- Co-B-Fe glass (41 at.% B and 6 at.% Fe, balance Co): ML-r2SCAN (remark: a learned potential made the glass) density 7.61 g/cm³
- Te-Ag glass (5 at.% Ag, balance Te): ML-r2SCAN+rVV10 (remark: a learned potential made the glass) density 6.01 g/cm³
- amorphous Ni35Si29Mg28Na8 oxide: ML-r2SCAN+rVV10 (remark: a learned potential made the glass) density 3.40 g/cm³
- indium phosphorus oxide glass (In$_{0.82}$P$_{0.18}$O$_{1.68}$): ML-r2SCAN+rVV10 (remark: a learned potential made the glass) density 6.12 g/cm³